Estimates from a network trained on simulations for materials that may not exist (not simulated directly):

compound	theory	remark	electron barrier [eV]
ML PtS$_{2}$ on a ZrN(100) electrode	ML-r²SCAN+rVV10 with HSE06 band edges	this method failed a lab check	0.90
ML HfSe$_{2}$ on a Re(0001) electrode	ML-r²SCAN+rVV10 with HSE06 band edges	this method failed a lab check	0.21
ML HfSe$_{2}$ on a NbN(100) electrode	ML-r²SCAN+rVV10 with HSE06 band edges	this method failed a lab check	0.15
ML MoSSe (Se side down) on an IrO$_{2}$(110) electrode	ML-r²SCAN+rVV10 with HSE06 band edges	this method failed a lab check	1.71
ML GaTe on an As(01-12) electrode	ML-r²SCAN+rVV10 with HSE06 band edges	this method failed a lab check	0.82
ML WSe$_{2}$ on a Zn(0001) electrode	ML-r²SCAN+rVV10 with HSE06 band edges	this method failed a lab check	0.72
ML α-In$_{2}$Se$_{3}$ (tetrahedral In down) on a Sb(0001) electrode	ML-r²SCAN+rVV10 with HSE06 band edges	this method failed a lab check	0.42
ML GeS on an Au(111) electrode	ML-r²SCAN+rVV10 with HSE06 band edges	this method failed a lab check	1.27
ML MoTe$_{2}$ on a ZrSiS electrode	ML-r²SCAN+rVV10 with HSE06 band edges	this method failed a lab check	1.06
ML BiOI on a Ni(100) electrode	ML-r²SCAN+rVV10 with HSE06 band edges	this method failed a lab check	-0.52
monolayer h-BN on Pd(100)	ML-r²SCAN+rVV10 with HSE06 band edges	this method failed a lab check	2.88
ML MoSi$_{2}$N$_{4}$ on a TaC(100) electrode	ML-r²SCAN+rVV10 with HSE06 band edges	this method failed a lab check	0.01
ML InSe on a Mo(100) electrode	ML-r²SCAN+rVV10 with HSE06 band edges	this method failed a lab check	1.05
ML BiOBr on a Cr(110) electrode	ML-r²SCAN+rVV10 with HSE06 band edges	this method failed a lab check	-0.58
monolayer GaTe on Sb(0001)	ML-r²SCAN+rVV10 with HSE06 band edges	this method failed a lab check	0.53
ML α-In$_{2}$Se$_{3}$ (octahedral In down) on a NiSi$_{2}$(110) electrode	ML-r²SCAN+rVV10 with HSE06 band edges	this method failed a lab check	-0.37
ML HfS$_{2}$ on a ZrSiS electrode	ML-r²SCAN+rVV10 with HSE06 band edges	this method failed a lab check	0.27
ML TiS$_{3}$ on a NiSi$_{2}$(111) electrode	ML-r²SCAN+rVV10 with HSE06 band edges	this method failed a lab check	0.21
ML PtS$_{2}$ on a Ru(0001) electrode	ML-r²SCAN+rVV10 with HSE06 band edges	this method failed a lab check	1.26
ML WSSe (S side down) on a Ti$_{2}$CCl$_{2}$ electrode	ML-r²SCAN+rVV10 with HSE06 band edges	this method failed a lab check	0.72
monolayer PbI2 on Ca2N	ML-r²SCAN+rVV10 with HSE06 band edges	this method failed a lab check	0.85
ML WSSe (S side down) on a Sn(100) electrode	ML-r²SCAN+rVV10 with HSE06 band edges	this method failed a lab check	0.49
ML GaSe on a Td-MoTe$_{2}$ electrode	ML-r²SCAN+rVV10 with HSE06 band edges	this method failed a lab check	1.35
ML PtSe$_{2}$ on a NiTe$_{2}$ electrode	ML-r²SCAN+rVV10 with HSE06 band edges	this method failed a lab check	0.68
ML PdSe$_{2}$ on a ZrSiSe electrode	ML-r²SCAN+rVV10 with HSE06 band edges	this method failed a lab check	1.24
monolayer WS2 on PtTe2	ML-r²SCAN+rVV10 with HSE06 band edges	this method failed a lab check	0.61
ML WSi$_{2}$N$_{4}$ on a Nb(110) electrode	ML-r²SCAN+rVV10 with HSE06 band edges	this method failed a lab check	0.53
ML PtTe$_{2}$ on a W(100) electrode	ML-r²SCAN+rVV10 with HSE06 band edges	this method failed a lab check	1.22
ML MoSSe (Se side down) on an Al(100) electrode	ML-r²SCAN+rVV10 with HSE06 band edges	this method failed a lab check	0.85
ML GaTe on a TaC(100) electrode	ML-r²SCAN+rVV10 with HSE06 band edges	this method failed a lab check	0.29
ML BiOI on a TaN(100) electrode	ML-r²SCAN+rVV10 with HSE06 band edges	this method failed a lab check	-0.80
ML SnSe$_{2}$ on a PtTe electrode	ML-r²SCAN+rVV10 with HSE06 band edges	this method failed a lab check	0.17